Wherever a method is named below, the value is a machine-learned estimate of what it would give, not a calculation or measurement. Some random noise has been added.

For a system consisting of a single vacancy with substitutional Sc on the C site as its nearest neighbour in diamond, the ML-HSE06 association energy (energy released on pairing, with all species neutral) is 8.0 eV.
Using ML-HSE06, we find that the pair binding strength (energy by which the neutral pair lies below its separate neutral constituents) for the Mg_Ge substitutional defect directly beside the Ti_i defect in quartz-type GeO2 is 7.1 eV.
Q: What is the ML-HSE06 defect binding energy (pair and separate parts all uncharged, positive means bound) for ZnTe with Au at an interstitial site sitting right next to the S_i defect? A: 1.37 eV.
The short answer is that the ML-HSE06 association energy (energy released on pairing, with all species neutral) for an interstitial Al atom and one S atom in place of a host Si atom side by side in Si is about 2.0 eV.
As for B on the Si sublattice sitting between the amorphous Tm0.7Al0.3O0.91N0.39 film and the SiGe3(001) surface (remark: an idealized interface; a learned potential made the glass), the segregation energy (minimum dopant energy over interface sites minus its energy within the semiconductor) with ML-r2SCAN comes out at -0.8 eV.
For the pair binding strength (energy by which the neutral pair lies below its separate neutral constituents) of the Ti_i defect with an interstitial Ni atom as its nearest neighbour in Ga2O3, ML-HSE06 yields about 0.0 eV.
For a pair of adjacent defects in hexagonal La2O3 comprising N on the O sublattice and Zn occupying one La site, the binding energy (drop in energy from two distant neutral defects to one neutral pair) at the ML-HSE06 level of theory is 0.6 eV.
We consider a layer of Ta(110) on a substrate of bixbyite-type In2O3(110) with a sheet density of 4.1e14 H atoms per cm² sandwiched between them (remark: this method failed a lab check: a work of adhesion's change between two substrates), for which the ML-r2SCAN+rVV10 relaxed work of separation (cost per unit area of detaching the film, with the impurity on the more favourable face) is about 2.84 J/m².
System: the defect in Si made by adding vanadium at an interstitial site to a cluster of one P substituted next to a vacancy; functional: ML-HSE06; incremental binding energy (separate cluster and interstitial minus the combined complex, all neutral): 3.3 eV.
Within ML-HSE06, the binding energy of the added interstitial for Ge containing one Zn atom in an interstitial position attached to the vacancy-dopant cluster TeV (remark: all defects neutral) comes to 4.4 eV.
We report the ML-HSE06 neutral-pair binding energy for an interstitial Ni atom directly beside a single Au interstitial in rutile TiO2 as 1.6 eV.
The ML-HSE06 prediction for the binding energy (separated minus paired, all defects neutral) of Cd on the Te sublattice and an extra S atom on the monolayer in adjacent positions in the monolayer MoTe2 lattice is 1.8 eV.
